Output of a DFT surrogate:

tetragonal AgHf2La2 [No. 139] by ML-DFT-r2SCAN => bulk modulus 56 GPa
orthorhombic AlBiTe [No. 62] by ML-r²SCAN+rVV10 => mean lattice thermal conductivity with one isotope of each element at 300 K by the Boltzmann equation in r2SCAN 4.3 W/(m K)
Ca2LaTaO6 [P21/c], Ca on La's site by ML-r²SCAN with HSE06 band edges (remark: further charges may be stable) => transition level above valence band (0/-1) 0.97 eV
orthorhombic CuKLiS4Ta [No. 62], P at the Li position by ML-DFT-HSE06 (remark: further charges may be stable) => transition level above valence band (+1/0) 1.33 eV
MgTaSbO6 [P-31c], Eu on Mg's site by ML-r²SCAN with HSE06 band edges (remark: further charges may be stable) => transition level above valence band (+1/0) 3.32 eV
monoclinic Au2S2Sn [No. 14] by ML-DFT-r2SCAN => mean lattice thermal conductivity with one isotope of each element at 300 K by the Boltzmann equation in r2SCAN 0.57 W/(m K)
amorphous 50.8SiO2–41.1BaO–8.1B2O3 (mol%) by ML-DFT-r2SCAN (remark: a learned potential made the glass) => static dielectric constant 8.9
orthorhombic Co8Si [No. 65] by ML-DFT-r2SCAN => estimated band gap 0.00 eV
tetragonal In3Mn2Zn2 [No. 139] by ML-DFT-r2SCAN => estimated band gap 0.00 eV
C2/m MgMoO4(110) on Im-3m V(110) by ML-r²SCAN+rVV10 (remark: this method failed a lab check) => work of separation 2.70 J/m²
tetragonal BrCl2Tl2 [No. 123] by ML-r²SCAN+rVV10 => bulk modulus 25.0 GPa
monoclinic SrAl4O7 (001) covered by cubic Cu3VSe4 (110) by ML-r²SCAN+rVV10 (remark: this method failed a lab check) => work of separation 0.92 J/m²